Surrogate-model predictions

- monoclinic hafnium(IV) oxide, Hf-on-O antisite complexed with As incorporated on the Hf sublattice: surrogate DFT-HSE06 binding energy (positive if they attract) (As_Hf(-3) + Hf_O(-1) → As_Hf–Hf_O(-4)) 2.86 eV
- 3C-carborundum, interstitial Na atom complexed with P incorporated on the Si sublattice: ML-DFT-HSE06 binding energy (positive if they attract) (Fermi level at the valence band's top) -0.54 eV